Machine-learning estimates.

formula & symmetry & functional & remark & highest phonon wavenumber at q = 0 (without LO–TO splitting) [1/cm] \\
\hline
Ba$_{8}$HgNi$_{7}$F$_{32}$ & P1 & ML-PBEsol+U & without LO-TO splitting & 487 \\
NaLi$_{6}$MnCrBrO$_{7}$ & P1 & ML-r2SCAN+U & without LO-TO splitting & 719 \\
MnCl2F4 & Fddd & ML-PBE0 & without LO-TO splitting & 622 \\
La$_{2}$CrO$_{6}$ & C2/c & ML-DFT-r2SCAN & without LO-TO splitting & 934 \\